Al4Ge2NiY (R-3m, rhombohedral), Al–Ge exchange defect, charge: 0 / ML-r²SCAN / E_f (close antisite pair): 1.87 eV
MgMnB4 (Pbam), Mn and B on each other's sites, charge: 0 / ML-r²SCAN / E_f (close antisite pair): 4.09 eV